Q: What does ML-r²SCAN give for a (001)-oriented surface of Ir₆AuSi [P4/mmm]?
A: The surface energy is 1.77 J/m2.

Q: What does ML-r²SCAN give for a (112̄1)-oriented surface of Zn₃Ga₁₂FeAg₂ [P6̄m2]?
A: The surface energy is 0.67 J/m2.

Q: What does ML-r²SCAN give for a (114)-oriented surface of Ba₃Pt₄Bi₄ [Immm]?
A: The surface energy is 0.53 J/m2.

Q: What does ML-r²SCAN+rVV10 give for a (116)-oriented surface of PrCu₂Mn₂ [I4/mmm]?
A: The surface energy is 1.59 J/m2.

Q: What does ML-r²SCAN+rVV10 give for a (110)-oriented surface of SnMg [Cmcm]?
A: The surface energy is 0.60 J/m2.

Q: What does ML-r²SCAN give for a (010)-oriented surface of V₃SiPtSe₅ [Immm]?
A: The surface energy is 0.39 J/m2.

Task: estimate the ML-r²SCAN+rVV10 result for a (100)-oriented surface of AgHgSbS₃ [P2].
Answer: surface energy 0.37 J/m2

Q: What does ML-r²SCAN+rVV10 give for the (100) surface of La5Np5In2B2Sb2 [Pbam]?
A: The surface energy is 1.12 J/m2.